| formula | space group | method | estimated band gap [eV] |
|---|---|---|---|
| Zn2Zr5O12 | Ima2 | ML-HSE | 4.95 |
| PtMo7S16 | P1 | ML-HSE | 0.60 |
| Zn4Sn3Te4Se3 | P1 | ML-HSE | 1.10 |
| Na2Ni2PtO6 | C2/m | ML-HSE | 1.90 |
| Ba8TaSi24Sn4Os3 | Fm-3m | ML-HSE | 0.00 |
| Sc3NSe | Cmcm | ML-HSE | 0.00 |
| RbMg5ZnAl5Te14 | P1 | ML-HSE | 2.85 |
| ordered Mg0.75Zn0.25TlCO3 | P1 | ML-HSE | 3.73 |
| SrMn12Pb3C16O48 | P3m1 | ML-HSE | 4.43 |
| ordered Sr3Cd0.5Hg0.5S4 | I-43m | ML-HSE | 2.48 |
| Cu24RhTi3Ru4Se32 | I-42m | ML-HSE | 0.00 |
| KLuGeSe3 | P21/m | ML-HSE | 1.55 |
| ordered AgAlTe0.5S1.5 | C2 | ML-DD-RSH-CAM with spin-orbit coupling | 3.12 |
| LiYZr2N4 | Cm | ML-HSE | 1.84 |
| AuTl4Te2Se | P2/m | ML-HSEsol | 0.00 |
| RbCu3S3 | R-3 | ML-HSE | 0.00 |
| Sr3Lu2Sb4 | C2/m | ML-HSE | 0.05 |
| Ca2Pt | P-1 | ML-HSE | 0.00 |
| Zn2W5Te12 | Fmm2 | ML-HSE | 1.10 |
| Ni2Al6O11 | P-3 | ML-HSE | 5.32 |
| RaSr2CaSb2O | P1 | ML-HSE | 1.45 |
| BaGeS3 | P21/c | ML-HSE | 3.34 |
| Mg2MnPuO6 | R3 | ML-HSE | 2.04 |
| CGeO4 | P-421m | ML-HSE | 4.48 |
| SrCaLu2O5 | P21/m | ML-HSE | 4.67 |
| Cs6O2ICl | P4/mmm | ML-HSE | 1.83 |
| Ba2Sr4Cr3Cd3N12 | Pmmn | ML-HSE | 2.13 |
| Cu2ZnSiTeSe3 | P1 | ML-HSE | 1.69 |
| CsGaI4 | P21/c | ML-HSE | 3.52 |
| CsW6S16F5 | P1 | ML-HSE06+D3 | 2.65 |
| MgBe2H6 | P21/c | ML-HSEsol | 5.72 |
| Ba2SrAs2 | P21/c | ML-HSE | 1.79 |